amorphous gallium lanthanum scandium oxide (La/(Ga+La+Sc) = 0.24, Sc/(Ga+La+Sc) = 0.05); ML-r2SCAN (remark: a learned potential made the glass); per-atom formation energy -2.66 eV per atom
amorphous Ge–Si–As–Te–S (23 at.% Ge, 21 at.% Si, 14 at.% As, 7 at.% Te and 35 at.% S); ML-r²SCAN+D3 (remark: a learned potential made the glass); per-atom formation energy -0.20 eV per atom
amorphous Sc-Si-O-N (cation ratio Sc:Si = 67:33, N/(N+O) = 0.24); ML-r2SCAN (remark: a learned potential made the glass); per-atom formation energy -2.90 eV per atom
amorphous SiYTiOx (Si:Y:Ti = 46:30:24); ML-r2SCAN (remark: a learned potential made the glass); per-atom formation energy -3.23 eV per atom
amorphous As92Sc8 oxide; ML-r2SCAN (remark: a learned potential made the glass); per-atom formation energy -1.91 eV per atom
amorphous Se82Mg18 oxynitride with 9% N; ML-r2SCAN (remark: a learned potential made the glass); per-atom formation energy -1.60 eV per atom
amorphous silicon aluminum titanium oxide (Al/(Si+Al+Ti) = 0.11, Ti/(Si+Al+Ti) = 0.06); ML-r2SCAN (remark: a learned potential made the glass); per-atom formation energy -2.94 eV per atom
amorphous Ge–Si–Sb–Te–Se (54 at.% Ge, 15 at.% Si, 6 at.% Sb, 11 at.% Te and 14 at.% Se); ML-r²SCAN+D3 (remark: a learned potential made the glass); per-atom formation energy -0.01 eV per atom